K3Li3TlAuS4 [P2_1/m]
functional: ML-HSE06 hybrid DFT
high-frequency relative permittivity: 4.5

Cs4HfPb3F14 [I4/mmm]
functional: ML-r2SCAN meta-GGA
high-frequency relative permittivity: 2.5

Rb14Na2AlIn7Ag8F48 [C2/m]
functional: ML-r2SCAN meta-GGA
high-frequency relative permittivity: 2.3

Mn3Sn7O20 [Fmmm]
functional: ML-r2SCAN meta-GGA
optical dielectric constant calculated with r2SCAN: 5.3